Rough figures, taken from calculations and perturbed at random.

The entry for a Σ3 (110) twist grain boundary in Mo with C at interstitial site 2 records the approximate r2SCAN (Ansatz, on a learned potential's structure, coarse mesh) segregation energy per defect as about -1.2 eV.
The approximate r2SCAN (Ansatz, relaxing) value of the segregation energy per defect for a Σ3(111) grain boundary in Mo with O in hole 2 and O in hole 3 is -2.1 eV.
Based on approximate r2SCAN, the segregation energy per defect for a Σ7(0001) twist GB in ruthenium containing interstitial oxygen at site 1 and substitutional sulfur at the expanded site is estimated at -1.7 eV.
Modelling a Σ5 twist (100) grain boundary in Cu with S in hole 2 and S in hole 3 and C for its roomy atom and its tight atom taken out with approximate r2SCAN, one finds that the segregation energy per defect is about -0.53 eV.
Within approximate r2SCAN (Ansatz, on a learned potential's structure, coarse mesh), the segregation energy per defect for the Ru (10-11) GB with interstitial C (site 3, 2× supercell) comes to -0.6 eV.
As for a Σ5(210) grain boundary in Cu with C in hole 1, the segregation energy per defect with approximate r2SCAN (Ansatz, on a learned potential's structure, grain ang: 15, mesh ang: 56) comes out at -0.92 eV.
The approximate r2SCAN (Ansatz, on a learned potential's structure, mesh ang: 32) number for the segregation energy per defect of a (11-22) grain boundary in Ru with C at interstitial sites 2 and 3 is about -0.73 eV.
Checked the approximate r2SCAN (VASP, on a learned potential's structure, cutoff ev: 450, mesh ang: 32, semicore: True) segregation energy per defect for the second configuration of the Mo Σ7(123) GB with C segregated to both interstitial site 1 and the tight substitutional site and got -1.63 eV.
The approximate r2SCAN result for the segregation energy per defect of a Σ7(123) grain boundary in W with B in hole 2 is -3.4 eV.
For a Σ11(113) rhodium boundary with its compressed lattice site occupied by Si solute, the segregation energy per defect at the approximate r2SCAN (VASP, on a learned potential's structure, coarse mesh) level of theory is 0.21 eV.
Evaluating the segregation energy per defect for the Σ7(123) GB of Ir co-doped with Si (interstitial position 2) and C (interstitial position 3) with approximate LDA (VASP, on a learned potential's structure, mesh ang: 32) gives -0.60 eV.
[approximate r2SCAN (Ansatz, on a learned potential's structure, mesh ang: 32)] The segregation energy per defect for the Ru (10-11) GB with interstitial O (site 1, 2× supercell) is about -0.69 eV.
For a Σ3(112) grain boundary in Cu with S in hole 1 and S for its tight atom, the segregation energy per defect expected from approximate r2SCAN is about 0.0 eV.
The approximate r2SCAN segregation energy per defect for a Σ5 twist (100) grain boundary in Cu with its roomy atom taken out is -0.81 eV.
The approximate r2SCAN (VASP, on a learned potential's structure, coarse mesh) segregation energy per defect for a Σ5(310) grain boundary in Mo with O in hole 1, in a 2-fold cell is -1.93 eV.
Approximate r2SCAN predicts the segregation energy per defect for the Co Σ5(210) grain boundary with S at interstitial site 1 to be about -1.98 eV.
As for a (10-14) grain boundary in ruthenium where C atoms occupy voids 1 and 3 and O occupies void 2, the segregation energy per defect with approximate r2SCAN (VASP, on a learned potential's structure, coarse mesh) comes out at -1.54 eV.
